ML estimates for possibly hypothetical materials (not simulated directly)

1. F16Hg3Tl10 [#87]: ML-HSE06 estimated direct band gap 3.54 eV
2. ordered K0.5Li1.5Te [#12]: ML-r²SCAN estimated direct band gap 3.17 eV
3. CuF6Hf [#2]: ML-GW (G₀W₀@r2SCAN) estimated direct band gap 4.99 eV
4. Rb2Ra2PaFe5O13 [Fm-3m]: ML-r2SCAN+U estimated direct band gap 2.38 eV
5. O5P2Pb [#2]: ML-r2SCAN+U+rVV10 estimated direct band gap 4.53 eV
6. AgCl3IIn [#1]: ML-r2SCAN+rVV10 estimated direct band gap 2.67 eV
7. AgMoO6P [#14]: ML-r²SCAN estimated direct band gap 2.09 eV
8. Cs2F7Pa [#15]: ML-HSE06 estimated direct band gap 6.18 eV
9. HfN5NbW [#2]: ML-r²SCAN estimated direct band gap 1.59 eV
10. BaMgO5Y2 [#62]: ML-r²SCAN estimated direct band gap 4.05 eV
11. Br2Tl [#12]: ML-HSE06 estimated direct band gap 2.61 eV
12. CsNa3O5Re [#12]: ML-r²SCAN estimated direct band gap 0.64 eV
13. CuHK2S4Y2 [#39]: ML-HSE06 estimated direct band gap 2.70 eV
14. Na4LiInS2O10 [C2/c]: ML-r²SCAN estimated direct band gap 4.34 eV
15. MgMn3Se4 [#119]: ML-r2SCAN+rVV10 estimated direct band gap 2.44 eV
16. BiGaO5Zr [#15]: ML-r²SCAN estimated direct band gap 2.74 eV
17. Ba2CeO6Ta [#225]: ML-r2SCAN+U estimated direct band gap 1.15 eV
18. AlIMgO6 [#163]: ML-HSE06 estimated direct band gap 4.82 eV
19. C6H10Cl2N2 [#2]: ML-r2SCAN+rVV10 estimated direct band gap 3.95 eV
20. CuHgMn2O6 [P1]: ML-r2SCAN+U estimated direct band gap 0.96 eV
21. CaGa6LiN10Sc3 [#10]: ML-HSE06 estimated direct band gap 2.64 eV
22. Sr8PuU7Se8O48 [P-1]: ML-HSE06 estimated direct band gap 3.10 eV
23. Cl41In7K29LiRu [#12]: ML-HSE06 estimated direct band gap 2.96 eV
24. Ba2La6Mg6O23Pd3 [#8]: ML-HSE06 estimated direct band gap 3.20 eV
25. Cs4Se3Te [P63mc]: ML-HSE06 estimated direct band gap 1.74 eV
26. Ge3SeTe2 [#59]: ML-GW (G₀W₀@HSE06) estimated direct band gap 0.52 eV
27. NaDyO2 [P21/c]: ML-r²SCAN (remark: 4f levels left out) estimated direct band gap 4.35 eV
28. Hf2N3OY [#8]: ML-HSE06 estimated direct band gap 2.69 eV
29. AlO3Po3Y3 [#36]: ML-HSE06 estimated direct band gap 1.29 eV
30. AgIF7 [P-1]: ML-r2SCAN+rVV10 estimated direct band gap 0.94 eV
31. Cl6KLaRb2 [#14]: ML-r2SCAN+U estimated direct band gap 5.66 eV
32. Al4ErN5 [#29]: ML-r2SCAN+rVV10 (remark: 4f levels left out) estimated direct band gap 3.32 eV